Properties predicted by machine learning (not simulated directly).

ML-r²SCAN gives Be4 C3 Ga1 (space group P6₃/mmc) a resistivity times mean free path along best axis of 14.3 ×10⁻¹⁶ Ω m².

ML-r²SCAN predicts that Co2 O4 Pt1 (space group Cmce) has an electronic polarisability of 11.6 Å³ per formula unit.

ML-r²SCAN+rVV10 gives SrLaCu2Sb2 (space group P-3m1) a Poisson ratio of 0.240.

ML-r²SCAN+U shifted to the HSE06 gap predicts that TlAsO4 (space group I41/a) has a refractive index at 589 nm (across c) of 2.20.

ML-r²SCAN gives Ca4In3SnAu40 (space group P1) a vibrational free energy (200 K) of -33.1 meV/atom.

ML-r²SCAN predicts that Ga9 Pd2 (space group Pc) has an elastic constant (C13) of 56 GPa.

ML-r²SCAN predicts that Al2 Pd1 Zr2 (space group P4/mbm) has a lowest plasma frequency of 1.84 eV.

ML-r²SCAN+rVV10 predicts that C2/m Zn₂V₂O₇(110) on Fm-3m K₂O(111) has a shortest distance across of 2.57 Å.

ML-r²SCAN predicts that Ba4 K2 Mg1 O11 Os2 (space group R-3c) has an elastic constant (C11) of 153 GPa.

ML-r²SCAN+rVV10 predicts that Ag1 P2 Po6 Sn1 (space group C2) has an elastic constant (C11) of 50 GPa.

ML-r²SCAN predicts that Cr2 Si2 Sr1 (space group I4/mmm) has a longitudinal sound speed of 5.71 km/s.

ML-r²SCAN+rVV10 predicts that Ba1 Cu1 S3 Sr1 (space group Cmcm) has a mean sound speed of 2.23 km/s.